According to ML-r2SCAN+rVV10, Ca3AsSb [C2/c] has an average volume per atom of 31.2 Å3/atom.
According to ML-r2SCAN meta-GGA, AgAu2Zn3 [Cmmm, No. 65] has an average volume per atom of 15.6 Å3/atom.